A fitted model's guesses

[ML-DFT-HSE06] NiCr2O7 in P21/c: electronic permittivity = 3.60
[ML-DFT-HSE06] tetragonal Fr2GeCl4 in No. 139: predicted band gap = 2.14 eV
[ML-r2SCAN+rVV10 with HSE06 band edges] β-YSF(0001) with a cubic FeCo(110) overlayer (remark: this method failed a lab check): electron barrier = 1.08 eV
[ML-r2SCAN+rVV10] monolayer PtS2 on As(0001): unrelaxed work of separation = 0.28 J/m²
[ML-r2SCAN+rVV10] orthorhombic BaAl2Se2S2 in No. 66: hole mass = 1.12 m_e
[ML-r2SCAN+rVV10] tetragonal Ba2BiGeSe5 in No. 100: formation energy = -1.27 eV per atom
[ML-DFT-r2SCAN] (B,Tc)Ox-inserted amorphous SiO2/HfO2 (inserted cations: 75% B, 25% Tc) (remark: a learned potential made the glass; this method failed a lab check; the HfO2 is largely crystalline): threshold shift = -0.252 V
[ML-r2SCAN+rVV10 with HSE06 band edges] orthorhombic Pb2OClF(001)/orthorhombic Ta3N5(001) stack: valence offset (film less substrate) = -1.56 eV
[ML-DFT-r2SCAN] hexagonal Y2MgAl3 in No. 194: bulk modulus = 72 GPa
[ML-r2SCAN+rVV10 with HSE06 band edges] cubic CdTe(110) with a TiSi2(010) [Fddd] overlayer (remark: this method failed a lab check): electron barrier = 0.19 eV
[ML-r2SCAN with HSE06 band edges] CaFe2O4-type CaCo2O4, fluorine substitutional on oxygen (remark: further charges may be stable): transition level above valence band (0/-1) = 3.16 eV
[an ML model of a dielectric-dependent hybrid with spin–orbit coupling] β-Al1.25Ga0.75O3/β-Al0.5Ga1.5O3 heterojunction, strained to β-Ga2O3 (001) (remark: this method failed a lab check): hole barrier from the first layer into the second = -0.20 eV
[ML-r2SCAN+rVV10] monoclinic CsNaCeS3 in No. 11: electron effective mass = 46 electron masses
[ML-RPBE] monoclinic CaLi2Al3 in No. 12, (11-3) surface: adsorption energy of H by RPBE = -0.41 eV
[ML-r2SCAN+rVV10] stack of two VFe2Te2 monolayers (remark: this method failed a lab check): work of separation = 0.369 J/m²
[ML-r2SCAN+rVV10] BeIn2Se4 in Cmmm, at 300 K: isotopically pure lattice thermal conductivity = 3.8 W/(m K)